Estimated by a model fitted to DFT

Compound  Space group  Case  Theory  Remark  Result
β-gallium(III) oxide  C2/m  Be–Si complex (Be_i–Si_Ga)  ML-estimated HSE06  -  binding energy (positive if they attract) (Fermi level at mid-gap) -0.59 eV
α-quartz silicon dioxide  -  Hf–B complex (HfSi–BSi)  surrogate HSE06  -  binding energy (positive if they attract) (B_Si(-1) + Hf_Si(0) → B_Si–Hf_Si(-1)) 0.31 eV
2H-tungsten disulphide  P6_3/mmc  Lu–Be complex (LuW–BeW)  estimated HSE06  -  binding energy (positive if they attract) (between neutral defects) 1.12 eV
zinc-blende ZnTe  F-43m  interstitial Zr diffusion, charge state +1  ML-estimated r2SCAN  -  migration barrier 1.26 eV
Al2O3  R-3c  W migration by the interstitial mechanism, corundum, charge +6  ML-estimated r2SCAN  -  migration barrier 4.94 eV
AlAs  F-43m  Se migration by the vacancy mechanism, zinc-blende, on As's site, paired with a vacancy of As, charge +2  estimated HSE06  -  migration barrier 2.58 eV
2H-molybdenum disulphide  -  F–Cl complex (FS–ClS)  ML-HSE06  -  binding energy (positive if they attract) (Cl_S(0) + F_S(0) → Cl_S–F_S(0)) 0.49 eV
magnesia  Fm-3m  Cu–Ba complex (Cu_i–Ba_Mg)  ML-predicted HSE06  -  binding energy (positive if they attract) (Ba_Mg(0) + Cu_i(+1) → Ba_Mg–Cu_i(+1)) 0.19 eV
ZrO2  P42/nmc  Be migration by the interstitial mechanism, tetragonal, charge +2  estimated r2SCAN  -  migration barrier 0.92 eV
wurtzite aluminum nitride  P6_3mc  Cl–vacancy complex (Cl_i–V_N)  estimated HSE06  -  binding energy (positive if they attract) (v_N(-1) + Cl_i(-1) → v_N–Cl_i(-2)) 1.48 eV
zircon-type hafnium orthosilicate  I4_1/amd  interstitial Cu diffusion, charge state 0  surrogate r2SCAN  -  migration barrier 0.16 eV
ferroelectric orthorhombic hafnia  -  vacancy–Na complex (VO–NaHf)  surrogate HSE06  shallow levels aren't counted  transition level above valence band (+1/-1) 1.19 eV